Output of a DFT surrogate for materials that may not exist (not first-principles results)

[ML-r2SCAN+rVV10 with HSE06 band edges] monolayer WSe2 on TiN(110) (remark: this method failed a lab check): n-type Schottky barrier = 0.41 eV
[ML-r2SCAN] ReSi on GaAs(110): interfacial energy per unit area (γ_int) = 1.61 J/m2
[ML-HSE06] YRu2RhC in I-4: estimated band-gap energy = 0.00 eV
[ML-r2SCAN+rVV10] TiN (001)–Pt-terminated PtCoO2 (0001) (delafossite type) interface (remark: this method failed a lab check): W_sep = 4.05 J/m2
[an ML model of a learned potential] Si0.81Al0.19O1.91 glass: density ρ = 2.25 g/cc
[ML-r2SCAN] Ag3Ir7 (10-1) surface in C2/m, No. 12: E_surf = 1.78 J/m2
[ML-r2SCAN] InGaP2 (110) covered by CoSn2: interfacial energy per unit area (γ_int) = 0.65 J/m2
[ML-HSE06 + SOC] In0.125Al0.375Ga0.5As0.1875Sb0.8125–Ga0.25Al0.75Sb heterointerface, strained to InP (001) (remark: this method failed a lab check): CBO (Al0.75Ga0.25Sb relative to In0.125Al0.375Ga0.5As0.1875Sb0.8125) = -0.09 eV
[ML-r2SCAN] Tc3Au on amorphous HfO2 (remark: a learned potential made the glass): unrelaxed work of adhesion = 1.48 J/m2
[ML-HSE06] Rb5FeO4 in P21/c: estimated band-gap energy = 2.98 eV
[ML-r2SCAN with HSE06 band edges] ordered In0.5Al0.5P in R3m, No. 160, In-site vacancy (V_In), growth conditions giving the lowest defect formation energy (remark: further charges may be stable): formation energy with the Fermi level at midgap = 3.10 eV
[ML-r2SCAN] SiCr6Se8 (01-12) surface in R-3, No. 148: E_surf = 0.34 J/m2
[ML-r2SCAN] SrMgNi3 in I-4m2, No. 119: ρ(300 K) = 19.2 μΩ·cm
[ML-r2SCAN] MoSiP3 in C2, No. 5: electronic dielectric constant = 15.7
[ML-r2SCAN+U] ZnWO4 in I-4m2, No. 119: E_f = -1.99 eV atom⁻¹
[ML-r2SCAN+rVV10] Tl4Te3 (100) surface in P2_1/c, No. 14: E_surf = 0.29 J/m2